Estimated by a model fitted to DFT

When Ga (111) on top of Mo₃B₂ (201) is calculated with surrogate r2SCAN+rVV10, the interface separation energy is 2.87 J m-2.
When HfW₂ (111) on top of RuGa₂ (001) is calculated with surrogate r2SCAN+rVV10 (remark: this method failed a lab check: work of separation), the interface separation energy is 4.45 J m-2.
We ran surrogate r2SCAN+rVV10 on ScS (100) on top of Lu₂Ti₂O₇ (100) (remark: this method failed a lab check: work of separation) and found that its interface separation energy is 1.38 J m-2.
When InTe (111) on top of MgCu₂ (111) is calculated with surrogate r2SCAN+rVV10, the interface separation energy is 1.65 J m-2.
When Co₂FeSi (111) on top of BeS (100) is calculated with surrogate r2SCAN+rVV10 (remark: this method failed a lab check: work of separation), the interface separation energy is 2 J m-2.
We ran surrogate r2SCAN+rVV10 on P-3m1 ZrSe2(0001) on P63/mmc BaAgP(0001) and found that its interface separation energy is 0.73 J m-2.
We ran surrogate r2SCAN+rVV10 on SrSb₂O₆ (101̄2) on top of SrO (100) and found that its interface separation energy is 1.03 J m-2.
When TaRu (110) on top of InSb (100) is calculated with surrogate r2SCAN+rVV10 (remark: this method failed a lab check: work of separation), the interface separation energy is 2.49 J m-2.
When Fm-3m Yb(110) on Fd-3m ZrW2(111) is calculated with surrogate r2SCAN+rVV10, the interface separation energy is 2.39 J m-2.
When TiC (100) on top of ZnGa₂O₄ (100) is calculated with surrogate r2SCAN+rVV10 (remark: this method failed a lab check: work of separation), the interface separation energy is 1.49 J m-2.
When Ni₃Sn₄ (100) on top of GdTaO₄ (001) is calculated with surrogate r2SCAN+rVV10 (remark: this method failed a lab check: work of separation), the interface separation energy is 1.19 J m-2.
When I-42d ZnSnP2(110) on I-42d MgSiAs2(110) is calculated with surrogate r2SCAN+rVV10, the interface separation energy is 1.02 J m-2.